These calculated values have been blurred a little, so none is exact

rutile GeO<sub>2</sub> in P4<sub>2</sub>/mnm, no. 136, vacancy-assisted diffusion of substitutional Sc on Ge sites, charge state -5
functional: approximate r²SCAN
remark: The guest and the vacancy have formal charges of one sign, so they may repel, and be kept together only by the definition
E<sub>m</sub> along [0 0 1]: 2.32 eV

zinc-blende BN in F-43m, no. 216, interstitial Br (Br<sub>i</sub>) diffusion, charge state +1
functional: approximate r²SCAN
migration barrier for 3D percolation: 5.96 eV

rock-salt MgO in Fm-3m, no. 225, interstitial Pt (Pt<sub>i</sub>) diffusion, charge state 0
functional: approximate HSE
migration barrier for 3D percolation: 0.7 eV

GaAs in F-43m, Cu migration by the interstitial mechanism, zinc-blende, charge +1
functional: approximate r²SCAN
migration barrier for 3D percolation: 0.18 eV

polar orthorhombic HfO<sub>2</sub> in Pca2<sub>1</sub>, no. 29, vacancy-assisted diffusion of substitutional In on Hf sites, charge state -5
functional: approximate HSE
remark: The guest and the vacancy have formal charges of one sign, so they may repel, and be kept together only by the definition; The r2SCAN search in 96 sites also met a path whose top is at only about 2.2 eV
E<sub>m</sub> in the (0 1 0) plane: 2.82 eV

diamond-cubic Si in Fd-3m, no. 227, interstitial Ga (Ga<sub>i</sub>) diffusion, charge state +1
functional: approximate r²SCAN
migration barrier for 3D percolation: 1.83 eV

BeO in P63mc, S migration by the interstitial mechanism, wurtzite, charge +2
functional: approximate r²SCAN
E<sub>m</sub> along [1 1 0]: 0.38 eV

zinc-blende GaP in F-43m, no. 216, vacancy-assisted diffusion of substitutional Si on Ga sites, charge state -2
functional: approximate r²SCAN
migration barrier for 3D percolation: 2.22 eV

zinc-blende AlAs in F-43m, no. 216, interstitial N (N<sub>i</sub>) diffusion, charge state -1
functional: approximate HSE
migration barrier for 3D percolation: 1.85 eV

ZrSiO4 in I41/amd, Sb migration by the interstitial mechanism, zircon-type, charge +3
functional: approximate HSE
E<sub>m</sub> along [0 0 1]: 1.97 eV

rutile TiO<sub>2</sub> in P4<sub>2</sub>/mnm, no. 136, interstitial Cu (Cu<sub>i</sub>) diffusion, charge state +1
functional: approximate HSE
E<sub>m</sub> along [0 0 1]: 0.32 eV

C in Fd-3m, Ti migration by the interstitial mechanism, diamond-cubic, charge 0
functional: approximate HSE
migration barrier for 3D percolation: 1.86 eV

orthorhombic Si<sub>2</sub>N<sub>2</sub>O in Cmc2<sub>1</sub>, no. 36, interstitial Mn (Mn<sub>i</sub>) diffusion, charge state 0, unpaired electrons: 3
functional: approximate r²SCAN
remark: In HSE06 the form with 5 unpaired electrons is 0.12 eV lower, and its own barrier is 0.47 eV
E<sub>m</sub> along [0 0 1]: 0.31 eV